Estimates for ideal, clean interfaces

estimated r2SCAN+rVV10 gives bcc Cs (111) deposited on trigonal Sc2C (10-10) a work of separation of 0.5 J m⁻². estimated r2SCAN+rVV10 predicts that hexagonal FeSn (0001) deposited on cubic Si (100) (remark: this method failed a lab check: work of separation) has a work of separation of 2.84 J m⁻². estimated r2SCAN+rVV10 predicts that orthorhombic Ta3S2 (010) deposited on fcc Pd (110) has a work of separation of 1.8 J m⁻². estimated r2SCAN+rVV10 predicts that cubic CoGa (110) deposited on orthorhombic Bi2O2S (021) (remark: this method failed a lab check: work of separation) has a work of separation of 0.85 J m⁻². estimated r2SCAN+rVV10 gives cubic ScPt3 (111) deposited on rhombohedral CaPdF6 (11-20) (remark: this method failed a lab check: work of separation) a work of separation of 2.63 J m⁻². estimated r2SCAN+rVV10 predicts that L12 NbIr3 (111) deposited on trigonal TiSe2 (0001) has a work of separation of 1.61 J m⁻². estimated r2SCAN+rVV10 predicts that Fd-3m LuIr2(110) on Pm-3m MgPd(110) has a work of separation of 3.11 J m⁻². estimated r2SCAN+rVV10 predicts that delafossite PtCoO2 (0001) deposited on orthorhombic Ag3PS4 (010) (remark: this method failed a lab check: work of separation) has a work of separation of 2.64 J m⁻². estimated r2SCAN+rVV10 gives L12 ScRh3 (111) deposited on cubic Si (110) (remark: this method failed a lab check: work of separation) a work of separation of 3.93 J m⁻². estimated r2SCAN+rVV10 gives Re(0001) on Al2SiO5(001) (andalusite structure) (remark: this method failed a lab check: a work of adhesion's change between two substrates) a work of separation of 1.28 J m⁻². estimated r2SCAN+rVV10 gives tetragonal YSi2 (103) deposited on fcc Ac (110) a work of separation of 1.71 J m⁻². estimated r2SCAN+rVV10 predicts that P3121 GaPO4(0001) on Pnma Sr2Si(010) has a work of separation of 2.73 J m⁻². estimated r2SCAN+rVV10 gives Cmcm YGe(111) on P63/mmc Ru(10-10) a work of separation of 3.5 J m⁻². estimated r2SCAN+rVV10 predicts that P63/mcm Hf5Si3(10-10) on Cmc21 Sr2Nb2O7(010) (remark: this method failed a lab check: work of separation) has a work of separation of 2.67 J m⁻². estimated r2SCAN+rVV10 predicts that hexagonal ZnS (10-10) deposited on cubic KMgF3 (100) has a work of separation of 0.46 J m⁻². estimated r2SCAN+rVV10 gives I4/mcm Ni2B(211) on P-6m2 WC(10-11) a work of separation of 4.79 J m⁻². estimated r2SCAN+rVV10 gives Fm-3m Th(111) on C2/m TaTe2(20-1) a work of separation of 1.97 J m⁻². estimated r2SCAN+rVV10 predicts that cubic CoGa (110) deposited on hexagonal LaSeF (10-12) (remark: this method failed a lab check: work of separation) has a work of separation of 1.15 J m⁻². estimated r2SCAN+rVV10 predicts that Pnma PdGe(111) on Pm-3m SmRh(110) has a work of separation of 2.64 J m⁻². estimated r2SCAN+rVV10 predicts that cubic LaMg (100) deposited on rock-salt InTe (111) has a work of separation of 2.41 J m⁻². estimated r2SCAN+rVV10 gives trigonal Co2AlSi2 (0001) deposited on cubic ScSe (100) a work of separation of 1.96 J m⁻². estimated r2SCAN+rVV10 predicts that hexagonal YCu5 (10-10) deposited on cubic HfN (100) has a work of separation of 2.58 J m⁻². estimated r2SCAN+rVV10 predicts that Pm-3m ScPt(110) on Fm-3m BaS(100) (remark: this method failed a lab check: work of separation) has a work of separation of 0.81 J m⁻². estimated r2SCAN+rVV10 gives Sb (0001)/tungsten carbide-type MoC (10−10) (remark: this method has passed no lab check, and failed one on pairs that react) a work of separation of 0.99 J m⁻². estimated r2SCAN+rVV10 gives tetragonal TiAl3 (001) deposited on cubic SrO (100) (remark: this method failed a lab check: work of separation) a work of separation of 1.5 J m⁻². estimated r2SCAN+rVV10 gives cubic LaPb3 (100) deposited on TiSi2 (001) (Cmcm) a work of separation of 1.71 J m⁻². estimated r2SCAN+rVV10 predicts that P42/mnm MoO2(001) on Pm-3m PrHg(100) has a work of separation of 3.06 J m⁻². estimated r2SCAN+rVV10 gives cubic OsSi (100) deposited on orthorhombic BeSiN2 (010) a work of separation of 3.56 J m⁻². estimated r2SCAN+rVV10 predicts that orthorhombic Cu3Sn (001) deposited on bcc Na (100) has a work of separation of 1.31 J m⁻². estimated r2SCAN+rVV10 gives rock-salt InTe (111) deposited on hexagonal Ti5Si3 (0001) a work of separation of 2.63 J m⁻². estimated r2SCAN+rVV10 gives rhombohedral Ni3S2 (10-11) deposited on rhombohedral LaCuO2 (01-12) (remark: this method failed a lab check: work of separation) a work of separation of 0.89 J m⁻². estimated r2SCAN+rVV10 gives Pb (001)/In2O3 (01−12) (corundum type) (remark: this method failed a lab check: a work of adhesion's change between two substrates) a work of separation of 0.92 J m⁻².